Please note that all values here are machine-learned estimates of the indicated method's results, not actual calculations or measurements. Some random noise has been added.

The work of separation after relaxation obtained with ML-predicted r2SCAN+rVV10 for the TiN(001)-on-WSi2(001) (molybdenum disilicide structure) interface carrying O at a coverage of 0.40 ML (remark: this method has passed no lab check, and failed one on pairs that react) is 2.2 J/m².
Within the ML-predicted r2SCAN approximation, the energy of segregation (dopant at the optimal interface site minus dopant in the semiconductor) for Mo at an interstitial site in the interfacial region of ZrSi/Si(110) (remark: an idealized interface) takes the value -2.6 eV.
For substitutional Zr on the W site directly beside one Mg atom in place of a host W atom in monolayer WSe2, the neutral complex binding energy expected from ML-predicted HSE06 is 0.9 eV.
Entry for the amorphous Dy0.9Si0.1O1.55/SiGe(001) interface with an extra Pd atom between lattice sites (remark: an idealized interface; a learned potential made the glass): ML-predicted r2SCAN segregation energy (negative when the best interface site is more stable than a site inside the semiconductor) = -0.37 eV.
The value we adopt for the ML-predicted r2SCAN relaxed work of adhesion of the Bi(0001)-on-Ta-ended Ta2AlC(0001) (211 MAX structure) interface carrying O at 8.2 atoms per nm² (remark: not checked against measurements) is 0.3 J/m².
Our ML-predicted r2SCAN estimate of the bulk-to-interface segregation energy for a single Se atom replacing Si where Er5Si3 meets Si(111) (remark: an idealized interface) is -4.46 eV.
Going by ML-predicted HSE06, the neutral-pair binding energy for In0.5Ga0.5As, with In and Ga in alternate (001) planes (the real alloy is mostly random) containing a single Nb atom replacing Ga and the P_As substitutional defect as nearest neighbours should be 0.21 eV.
Next is NiAl(110) on Ti-ended aluminium diboride-type TiB2(0001) with Si at 12.6 atoms per nm² where the two meet (remark: not checked against measurements), where ML-predicted r2SCAN puts the relaxed work of separation (cost per unit area of detaching the film, with the impurity on the more favourable face) at 2.56 J/m².
With ML-predicted HSE06, the binding energy (drop in energy from two distant neutral defects to one neutral pair) for the nearest-neighbour pair of Br on a host lattice site and W on the Ge sublattice in Ge is about 1.6 eV.
Result for the W(110)/aluminium diboride-type ScB2(10-11) interface after the addition of 3.6 S atoms per square nanometre (remark: this method has passed no lab check, and failed one on pairs that react), ML-predicted r2SCAN+rVV10 level, interfacial work of separation: about 2.13 J/m2.
We consider interstitial Co placed at the YGe-on-Si(110) interface (remark: an idealized interface), for which the ML-predicted r2SCAN dopant segregation energy (best interface site relative to the semiconductor interior, negative if the interface is preferred) is -2.84 eV.
In the case of Rh(111) on LiF(110) (rock salt structure) with an amount of C equivalent to 3/4 ML where the two meet (remark: not checked against measurements), the relaxed separation work (lower of the values for leaving the impurity on the film or on the substrate) from ML-predicted r2SCAN is 0.5 J/m².
Note that the ML-predicted r2SCAN solute segregation energy (energy with the dopant at its preferred interface site less that with it in the semiconductor) for interstitial Zn at the plane of contact between CoSi and Si(111) (remark: an idealized interface) is -2.0 eV.
For the neutral-pair binding energy of the nearest-neighbour configuration of a single Sc interstitial and Se on the S sublattice in zinc-blende ZnS, ML-predicted HSE06 yields 1.0 eV.
With the ML-predicted r2SCAN functional, the relaxed work of separation for the Re(0001)/VB(111) (CrB structure) interface after the addition of H at a dose of 1.0e15 cm^-2 (remark: not checked against measurements) works out to 3.31 J/m².
